Estimates, from a fitted model

# ML-estimated average atomic volume [Å³ per atom]; ML-estimated formation enthalpy [eV/at.]; ML-estimated incompressibility [GPa]
Cl1 Nd1 O4 Y2: 16.6 -3.7 96
tetragonal Cl2 Na4 O1 (I4/mmm): 19.6 -1.8 29.9
C6 Fe6 Nb1: 9.0 -0.01 245
Cl1 Si1: 26 -0.8 13.8
monoclinic Bi18 Mn4 Sr21 (C2/c): 35 -0.9 35.1
Cs2 Mo2 N2 O14 Te1: 16.1 -1.4 30.5
MnP₂H₁₆S₂C₁₄Se₄: 13.6 -0.01 11.7
orthorhombic Al1 N2 O3 Sm3 (Pnma): 13.6 -2.9 146
Ge1 O1 Zr1: 14.4 -2.1 164
F7 H1 K2 Sn1: 14.9 -2.7 23.8
As8 Au4 Si1: 21 -0.05 84
Cs1 Gd1 Zn1 Zr3: 29 -0.11 38.1
ordered Rb₀.₅Li₀.₅YF₄: 14.1 -4.0 62
Al3 O8 Pb2 Y1: 14.9 -2.8 73
NiH₁₈C₁₅Cl₈O₄: 12.5 -0.34 9.9
ordered Rb₀.₅K₀.₅PO₃: 16.1 -2.6 29.6
rhombohedral Ca3 Ga1 O6 Rh1 (R3̄c): 11.9 -2.6 145
Cu1 Eu1 Se4 Ti1: 22 -1.3 60
tetragonal Li1 Rb1 Se1 (P4/nmm): 27 -1.4 23.9
Ce₀.₈₅Gd₀.₁₅O₁.₉₂₅: 13.5 -3.8 195
Nd1 O8 S2 Sr1: 13.1 -2.6 71
NiAsN: 12.4 -0.06 152
O2 Rb1 Tl1: 16.7 -1.2 85
CeV0.8As0.2O4: 14.2 -3.1 122
NbAuCo: 15.0 -0.16 205
Al1 Cl4 N2 Se3: 27 -0.56 10.7
MgIn2: 24 -0.13 42.9
Sb1 Se2: 27 -0.21 29.6
Ag1 Se1: 23 -0.10 40.8
As10 Au7 Cl1: 22 -0.05 73
KPb3: 32 -0.22 25.2
Cd3 Fe1 Na3 O21 P6: 12.2 -2.3 79